Estimated by a model fitted to DFT

surrogate r2SCAN run on 3C-SiC, diffusion of C-site Sr via C vacancies, 2+ charge state finished: migration barrier = 5.31 eV
surrogate HSE06 run on corundum (Al₂O₃), complex formed by Si substituting for Al and In substituting for Al finished: Eb for In_Al⁰ + Si_Al¹⁺ ⇌ (In_Al–Si_Al)¹⁺ (positive means attraction) = 0.09 eV
ML-predicted HSE06 run on cubic Sc2O3 (space group Ia-3), Sn on Sc's site next to interstitial H finished: Eb for Sn_Sc¹⁺ + Hᵢ¹⁺ ⇌ (Sn_Sc–Hᵢ)²⁺ (positive means attraction) = -0.24 eV
ML-r2SCAN run on hexagonal La₂O₃, Br hopping between interstitial positions, 3+ charge state finished: migration barrier = 1.51 eV
surrogate HSE06 run on hexagonal BN, complex formed by Cu in an interstitial position and a B-on-N antisite finished: Eb for neutral defects (positive means attraction) = 3.92 eV
surrogate HSE06 run on WS2 (space group P63/mmc), Nb migration by the interstitial mechanism, bulk 2H, charge +2 finished: migration barrier = 1.55 eV
ML-estimated HSE06 run on monoclinic ZrO₂ (space group P2₁/c, no. 14), complex formed by Ni in an interstitial position and La substituting for Zr finished: Eb for La_Zr¹⁻ + Niᵢ³⁺ ⇌ (La_Zr–Niᵢ)²⁺ (positive means attraction) = 0.89 eV
ML-r2SCAN run on ZnTe, W hopping between interstitial positions, 3+ charge state finished: migration barrier = 1.51 eV